1. Fe(110)/BN(0001) (layered boron nitride type) stack: ML-r2SCAN+rVV10 with HSE06 band edges Schottky barrier Φn 2.75 eV
2. CuPd(110) on InTaO4(010) (wolframite structure): ML-r2SCAN+rVV10 with HSE06 band edges Schottky barrier Φn 2.20 eV
3. Os(0001)/orthorhombic perovskite-structured CaTiO3(100) stack: ML-r2SCAN+rVV10 with HSE06 band edges Schottky barrier Φn 0.33 eV
4. CuAu(101)/fluorite-structured CeO2(111) stack: ML-r2SCAN+rVV10 with HSE06 band edges Schottky barrier Φn 0.86 eV
5. Pt3Sn(111)/spinel-structured MgAl2O4(001) stack: ML-r2SCAN+rVV10 with HSE06 band edges Schottky barrier Φn 3.86 eV
6. Au(111)/bixbyite-structured Y2O3(110) stack: ML-r2SCAN+rVV10 with HSE06 band edges Schottky barrier Φn 3.31 eV
7. Sn(100) on In2O3(0001) (corundum structure): ML-r2SCAN+rVV10 with HSE06 band edges Schottky barrier Φn -0.49 eV
8. Al3Sc(111)/β-NaFeO2-structured MgSiN2(010) stack: ML-r2SCAN+rVV10 with HSE06 band edges Schottky barrier Φn 2.50 eV
9. Cd(0001)/X1 oxyorthosilicate-structured La2SiO5(−101) stack: ML-r2SCAN+rVV10 with HSE06 band edges Schottky barrier Φn 2.65 eV
10. Re(0001)/Zr-terminated orthorhombic perovskite-structured SrZrO3(101) stack: ML-r2SCAN+rVV10 with HSE06 band edges Schottky barrier Φn 2.01 eV
11. Ir(001)/andalusite-structured Al2SiO5(101) stack: ML-r2SCAN+rVV10 with HSE06 band edges Schottky barrier Φn 3.41 eV
12. RuAl(110)/fluorite-structured SrF2(111) stack: ML-r2SCAN+rVV10 with HSE06 band edges Schottky barrier Φn 3.27 eV
13. Co(0001)/orthorhombic perovskite-structured CaZrO3(001) stack: ML-r2SCAN+rVV10 with HSE06 band edges Schottky barrier Φn 1.76 eV
14. Tl(0001)/litharge-structured PbO(001) stack: ML-r2SCAN+rVV10 with HSE06 band edges Schottky barrier Φn 0.63 eV
15. Ag(001) on SiO2(0001) (quartz structure): ML-r2SCAN+rVV10 with HSE06 band edges Schottky barrier Φn 1.93 eV
16. Hf(0001)/rhombohedral perovskite-structured LaAlO3(10−14) stack: ML-r2SCAN+rVV10 with HSE06 band edges Schottky barrier Φn 0.92 eV